Machine-learning estimates, not calculations

Mo3Al2C(100) (P4_132) on Zr2Si(001) (I4/mcm) was studied in surrogate r2SCAN+rVV10, where its separation work equals 4.87 J/m².
Within surrogate r2SCAN+rVV10, Pt(100) (Fm-3m) on PdCoO2(01-15) (R-3m) is found to have a separation work of 3.01 J/m².